## C17H12BrNO [No. 2]
ML-DFT-HSE06 results
estimated band gap: 3.28 eV

## CaO2(001)/FeGa3(101)
ML-r²SCAN+rVV10 with HSE06 band edges results
E_v(CaO2) - E_v(FeGa3): -1.29 eV

## Au(111) deposited on RuAs2(010)
ML-r²SCAN+rVV10 results
remark: this method failed a lab check
work of separation: 1.65 J/m²

## Cu2CaO4 [No. 4], evaluated at temperature T = 300 K
ML-DFT-r2SCAN results
κ_L (isotopically pure): 10.0 W/m-K

## melt-quenched amorphous cobalt-tin-phosphorus (73 at.% Co, 14 at.% Sn and 13 at.% P)
ML-DFT-r2SCAN results
remark: a learned potential made the glass
density ρ: 8.40 g cm⁻³

## Mo3Ga5LiS15 [No. 227]
ML-r²SCAN+rVV10 results
ΔH_f: -0.70 eV per atom

## VZnAs2O7 [No. 14]
ML-r²SCAN+U+rVV10 results
hole effective mass: 10.9 m_e

## glassy selenium-sulfur (95 at.% Se and 5 at.% S)
ML-r²SCAN+rVV10 results
remark: a learned potential made the glass
density ρ: 4.08 g cm⁻³